Machine-learning estimates, not calculations

| Crystal | Symmetry | Case | Functional | Remark | Result |
|---|---|---|---|---|---|
| alpha-quartz SiO₂ | - | complex of Te on the O site and interstitial Li | ML-estimated HSE06 hybrid DFT | shallow levels aren't counted | transition level above valence band (+3/+2) 0.2 eV |
| 4H-SiC | P6₃mc | complex of Al on the C site and F on the C site | ML-estimated HSE06 hybrid DFT | shallow levels aren't counted | transition level above valence band (+2/+1) 1.24 eV |
| β-Si₃N₄ | - | complex of Hf on the Si site and interstitial Fe | surrogate HSE06 hybrid DFT | shallow levels aren't counted | transition level above valence band (+2/+1) 0.65 eV |
| diamond cubic Si | Fd-3m | Co on Si's site next to interstitial Mn | ML-predicted HSE06 hybrid DFT | shallow levels aren't counted | transition level above valence band (+2/+1) 0.12 eV |
| GaN | - | complex of a Ga interstitial and interstitial Mn | ML-HSE06 hybrid DFT | shallow levels aren't counted | transition level above valence band (+1/0) 3.02 eV |
| monoclinic ZrO₂ | P2₁/c | complex of K on the Zr site and Li on the Zr site | ML-HSE06 hybrid DFT | shallow levels aren't counted | transition level above valence band (0/-1) 1.25 eV |
| ferroelectric orthorhombic HfO₂ | - | complex of B on the Hf site and S on the O site | ML-estimated HSE06 hybrid DFT | shallow levels aren't counted | transition level above valence band (+5/+3) 1.52 eV |
| bixbyite In₂O₃ | Ia-3 | complex of Be on the In site and interstitial N | surrogate HSE06 hybrid DFT | shallow levels aren't counted | transition level above valence band (+2/+1) 1.16 eV |